CO3Pb (R-3c), (10-14) slab, from the bulk band edges / ML-r2SCAN+U / ionization potential: 6.4 eV
IrSiSe3 (P-31m), (10-11) surface, from the bulk band edges / ML-r2SCAN / ionization potential: 5.4 eV
SnGe2O6 (C2/c), (001) surface, from the bulk band edges / ML-HSE06 / ionization potential: 9.5 eV
Ba2F2Mn2OS2 (I4/mmm), (103) slab, from the bulk band edges / ML-r2SCAN / ionization potential: 3.6 eV
C6H12N2O6Nb2Zn2 (P2_1/c), (10-1) slab, from the bulk band edges / ML-HSE06 / ionization potential: 7.3 eV
O4STi (R-3m), (10-11) slab, from the bulk band edges / ML-r2SCAN / ionization potential: 7.9 eV
Cr3O12Y2 (Fddd), (010) slab, from the bulk band edges / ML-HSE06 / ionization potential: 9.3 eV
ClLi (Fm-3m), (211) slab, from the bulk band edges / ML-r2SCAN / ionization potential: 7.7 eV